# Output of a DFT surrogate for known or invented materials (not first-principles results)

[ML-PBEsol] LiMn2Ir3 (Pmmn, #59): electrical resistivity at 300 K = 38.3 μΩ·cm